Rough figures, taken from calculations and perturbed at random

monoclinic ZrO2 (space group P21/c), Nb on Zr's site next to Sr on Zr's site by approximate hybrid DFT (HSE06) (remark: the host may rearrange around Nb_Zr–Sr_Zr(+2); a lower state of Nb_Zr–Sr_Zr(+2) may be missing; the host may rearrange around Sr_Zr(0)) => pairing energy ((Nb_Zr-Sr_Zr)•• formed from Nb_Zr• + Sr_Zr× + h⁺, energy cost of separating the pair) 0.16 eV
HfZrO4 (space group Pc), N on O's site next to W on Hf's site, an ordered alloy by approximate hybrid DFT (HSE06) (remark: a level of N_O–W_Hf may be missing) => pairing energy ((N_O-W_Hf)× formed from N_O′ + W_Hf•, energy cost of separating the pair) 1.06 eV
h-boron nitride (space group P6₃/mmc), Be–Al complex (Be_B–Al_B) by approximate hybrid DFT (HSE06) => pairing energy (neutral pair from neutral constituents, energy cost of separating the pair) 0.34 eV
wurtzite gallium nitride (space group P6₃mc), Si–S complex (Si_Ga–S_N) by approximate hybrid DFT (HSE06) => pairing energy ((S_N-Si_Ga)•• formed from S_N• + Si_Ga•, energy cost of separating the pair) -0.64 eV
2H-tungsten diselenide, tungsten divacancy (V_W–V_W) by approximate hybrid DFT (HSE06) => pairing energy ((V_W-V_W)′′ formed from V_W′ + V_W′, energy cost of separating the pair) 1.88 eV
4H-SiC (space group P63mc), vacancy of C next to a vacancy of C by approximate hybrid DFT (HSE06) => pairing energy ((V_C-V_C)• formed from V_C× + V_C•, energy cost of separating the pair) 1.92 eV
zinc-blende indium phosphide (space group F4̄3m), Zn–Be complex (Zn_In–Be_In) by approximate hybrid DFT (HSE06) (remark: the host may rearrange around Be_In–Zn_In(0)) => pairing energy (neutral pair from neutral constituents, energy cost of separating the pair) 0.26 eV
monoclinic HfO2 (space group P21/c), Si on Hf's site next to interstitial Cu by approximate hybrid DFT (HSE06) => pairing energy ((Si_Hf-Cuᵢ)• formed from Si_Hf× + Cuᵢ•, energy cost of separating the pair) 1.15 eV
low quartz (silica), H–Al complex (Hᵢ–Al_Si) by approximate hybrid DFT (HSE06) (remark: Al_Si–H_i(-2) is lower with its parts further apart) => pairing energy ((Al_Si-Hᵢ)′′ formed from Al_Si′ + Hᵢ′, energy cost of separating the pair) -1.08 eV
tetragonal hafnium silicate (space group I4₁/amd), Y–N complex (Y_Hf–N_O) by approximate hybrid DFT (HSE06) => pairing energy ((N_O-Y_Hf)′′ formed from N_O′ + Y_Hf′, energy cost of separating the pair) -1.01 eV
beta-silicon nitride, O–Mg complex (O_N–Mg_Si) by approximate hybrid DFT (HSE06) (remark: the host may rearrange around Mg_Si–O_N(-3); the host may rearrange around O_N(-1)) => pairing energy ((Mg_Si-O_N)′′′ formed from Mg_Si′′ + O_N′, energy cost of separating the pair) -0.79 eV
ZB gallium arsenide, O–In complex (O_As–In_Ga) by approximate hybrid DFT (HSE06) (remark: the host may rearrange around O_As(-1)) => pairing energy ((In_Ga-O_As)′ formed from In_Ga× + O_As′, energy cost of separating the pair) 0.82 eV
cubic indium oxide, O–O complex (Oᵢ–Oᵢ) by approximate hybrid DFT (HSE06) => pairing energy ((Oᵢ-Oᵢ)× formed from Oᵢ× + Oᵢ×, energy cost of separating the pair) 0.47 eV
diamond cubic silicon (space group Fd3̄m), Te–In complex (Te_Si–In_Si) by approximate hybrid DFT (HSE06) => pairing energy (Fermi energy at mid-gap, energy cost of separating the pair) 1.48 eV
β-Ga2O3 (space group C2/m), In on Ga's site next to S on O's site by approximate hybrid DFT (HSE06) (remark: In_Ga–S_O(+4) may not be converged; S_O(+4) may not be converged; the host may rearrange around S_O(+4)) => pairing energy ((In_Ga-S_O)•••• formed from In_Ga× + S_O••••, energy cost of separating the pair) -0.31 eV
rutile tin dioxide, vacancy–Ta complex (V_Sn–Ta_Sn) by approximate hybrid DFT (HSE06) (remark: Ta_Sn–v_Sn can rearrange into a lower defect; v_Sn(-4) may not be converged; v_Sn can rearrange into a lower defect) => pairing energy ((Ta_Sn-V_Sn)′′′ formed from Ta_Sn• + V_Sn′′′′, energy cost of separating the pair) 3.14 eV
CuAu-I ordered In₀.₅Ga₀.₅As (space group P4̄m2), vacancy–S complex (V_In–S_As), ordered alloy phase by approximate hybrid DFT (HSE06) (remark: v_In can rearrange into a lower defect) => pairing energy ((S_As-V_In)′′ formed from S_As• + V_In′′ + e⁻, energy cost of separating the pair) 1.62 eV
cubic scandium oxide (space group Ia3̄), vacancy–Si complex (V_O–Si_Sc) by approximate hybrid DFT (HSE06) => pairing energy (Fermi energy at mid-gap, energy cost of separating the pair) 0.74 eV
zinc-blende ZnSe (space group F-43m), Li on Zn's site next to interstitial H by approximate hybrid DFT (HSE06) => pairing energy (neutral pair from neutral constituents, energy cost of separating the pair) 3.06 eV
cubic magnesium oxide (space group Fm3̄m), vacancy–B complex (V_Mg–B_Mg) by approximate hybrid DFT (HSE06) => pairing energy (Fermi energy at the valence band edge, energy cost of separating the pair) 0.53 eV
wurtzite aluminum nitride, Mg–Li complex (Mg_Al–Li_Al) by approximate hybrid DFT (HSE06) => pairing energy ((Li_Al-Mg_Al)× formed from Li_Al× + Mg_Al×, energy cost of separating the pair) 0.42 eV
cubic yttrium oxide (space group Ia3̄), vacancy–N complex (V_Y–N_O) by approximate hybrid DFT (HSE06) => pairing energy ((N_O-V_Y)× formed from N_O× + V_Y×, energy cost of separating the pair) 4.37 eV
monoclinic IGZO (space group P2/m), vacancy–N complex (V_In–N_O), ordered alloy phase by approximate hybrid DFT (HSE06) (remark: the host may rearrange around v_In(0)) => pairing energy (neutral pair from neutral constituents, energy cost of separating the pair) 2.63 eV
α-quartz germanium dioxide (space group P3₁21), F–Al complex (F_O–Al_Ge) by approximate hybrid DFT (HSE06) (remark: Al_Ge–F_O(-2) is lower with its parts further apart) => pairing energy ((Al_Ge-F_O)′′ formed from Al_Ge′ + F_O′, energy cost of separating the pair) -0.97 eV
α-alumina (space group R3̄c), Zn–Zn complex (Zn_Al–Zn_Al) by approximate hybrid DFT (HSE06) => pairing energy ((Zn_Al-Zn_Al)× formed from Zn_Al× + Zn_Al×, energy cost of separating the pair) 0.41 eV
wurtzite ZnO (space group P63mc), Cu on Zn's site next to a vacancy of O by approximate hybrid DFT (HSE06) => pairing energy ((Cu_Zn-V_O)•• formed from Cu_Zn× + V_O••, energy cost of separating the pair) 0.53 eV
A-type lanthanum oxide, Ge–Ge complex (Ge_La–Ge_La) by approximate hybrid DFT (HSE06) => pairing energy ((Ge_La-Ge_La)•• formed from Ge_La• + Ge_La•, energy cost of separating the pair) 0.2 eV